Compound; Space group; Method; Result
Cs3GeO3; P-1; ML-r2SCAN+U; T_D derived from the average phonon frequency 404 K
R-3m CdCN2(01-12) on Cmc21 HfGeTe4(010); -; ML-r2SCAN+rVV10; potential step due to the interface dipole 0.1 eV